Machine-learning estimates, not calculations

fcc Cu(110)/orthorhombic CoGe$_{2}$(111) by surrogate r²SCAN+rVV10 => work per unit area to separate the interface into two free surfaces 2.8 J/m2
Fe(110) on SrMoO4(112) (scheelite structure) by surrogate r²SCAN+rVV10 (remark: this method failed a lab check: a work of adhesion's change between two substrates) => reversible work per unit area to separate the interface into two free surfaces 1.2 J/m2
olivine-type BeAl$_{2}$O$_{4}$(100)/orthorhombic ZnAs(001) by surrogate r²SCAN+rVV10 => work per unit area to separate the interface into two free surfaces 1.29 J/m2
Im-3m Cs(111) on R-3 ZnGeO3(0001) by surrogate r²SCAN+rVV10 (remark: this method failed a lab check: work of separation) => work per unit area to separate the interface into two free surfaces 0.93 J/m2
orthorhombic YSi(010)/tetragonal Ta$_{2}$Se(001) by surrogate r²SCAN+rVV10 => work per unit area to separate the interface into two free surfaces 1.23 J/m2
monoclinic Pt$_{3}$Si(110)/tetragonal TiH$_{2}$(101) by surrogate r²SCAN+rVV10 => work per unit area to separate the interface into two free surfaces 3.07 J/m2
Pm-3m YB6(111) on Fm-3m TbAs(100) by surrogate r²SCAN+rVV10 => work per unit area to separate the interface into two free surfaces 1.1 J/m2
hexagonal NbAu$_{2}$(11-20)/tetragonal Sn(110) by surrogate r²SCAN+rVV10 => work per unit area to separate the interface into two free surfaces 2.26 J/m2